Output of a DFT surrogate for possibly hypothetical materials:

crystal	symmetry	case	functional	result
LiFeSe2	Pna21	-	ML-r²SCAN+rVV10	r2SCAN-BTE orientationally averaged lattice thermal conductivity at 300 K in the isotopically pure limit 6 W/(m K)
Cd3Te2S	Imm2	at 300 K	ML-r²SCAN	monoisotopic lattice thermal conductivity 4 W/(m K)
Pr$_2$BiCl$_3$	C2/m, monoclinic	-	ML-r²SCAN+rVV10	r2SCAN-BTE orientationally averaged lattice thermal conductivity at 300 K in the isotopically pure limit 1.7 W/(m K)
ZnMgCl4	P21/c	at 300 K	ML-r²SCAN+U	monoisotopic lattice thermal conductivity 0.9 W/(m K)
Ge$_2$S$_3$	R$\bar{3}$, rhombohedral	temperature: 300	ML-r²SCAN+rVV10	r2SCAN-BTE orientationally averaged lattice thermal conductivity at 300 K in the isotopically pure limit 3.0 W/(m K)
BaCu2O3	Immm	-	ML-r²SCAN	r2SCAN-BTE orientationally averaged lattice thermal conductivity at 300 K in the isotopically pure limit 5 W/(m K)
Ge$_2$As$_2$S$_7$	Cm, monoclinic	T = 300 K	ML-r²SCAN+rVV10	monoisotopic lattice thermal conductivity 1.1 W/(m K)
Cs$_2$CuFeCl$_6$	I4/mmm, tetragonal	T = 300 K	ML-r²SCAN+U	monoisotopic lattice thermal conductivity 0.8 W/(m K)
MgNiZrO$_4$	P2$_1$/c, monoclinic	T = 300 K	ML-r²SCAN+U	monoisotopic lattice thermal conductivity 9 W/(m K)
HgCdTe$_2$	P$\bar{4}$m2, tetragonal	T = 300 K	ML-r²SCAN+rVV10	monoisotopic lattice thermal conductivity 0.9 W/(m K)
LuInBi$_6$Te$_9$S$_2$	R$\bar{3}$m, rhombohedral	temperature: 300	ML-r²SCAN	r2SCAN-BTE orientationally averaged lattice thermal conductivity at 300 K in the isotopically pure limit 0.7 W/(m K)
H$_{21}$C$_{19}$N$_5$O$_5$	P$\bar{1}$, triclinic	-	ML-r²SCAN	r2SCAN-BTE orientationally averaged lattice thermal conductivity at 300 K in the isotopically pure limit 1.5 W/(m K)